Q: What does ML-DFT-r2SCAN give for SnInPt6 in #225?
A: The predicted energy gap is 0.0 eV.

Task: estimate the ML-r2SCAN+rVV10 with HSE06 band edges result for 1L zirconium nitride chloride on a rhodium(111) electrode (remark: this method failed a lab check).
Answer: n-type barrier height 0.3 eV

Q: What does an ML model of a dielectric-dependent hybrid+SOC give for the β-Al1.25In0.5Ga0.25O3/β-Al0.5In0.5GaO3 heterojunction, strained to β-AlIn0.25Ga0.75O3 (−201) (remark: this method failed a lab check)?
A: The hole barrier from β-Al1.25In0.5Ga0.25O3 into β-Al0.5In0.5GaO3 is -0.3 eV.

Task: estimate the ML-r2SCAN+rVV10 result for monolayer SnS2 on PdTe2.
Answer: work per unit area to rigidly separate the interface 0.2 J/m^2